Task: estimate the ML-r²SCANh result for BeGeP2 in I-42d.
Answer: E_form -0.4 eV/atom

Q: What does ML-r²SCAN+rVV10 give for C6H5ClN6 in C2/c?
A: The E_form is 0.0 eV/atom.

Task: estimate the ML-r²SCAN+rVV10 result for Nb3SeICl6 in P3m1.
Answer: E_form -1.5 eV/atom

Task: estimate the ML-r2SCAN result for Zr3Cu2Ag3 in P-62m.
Answer: E_form -0.1 eV/atom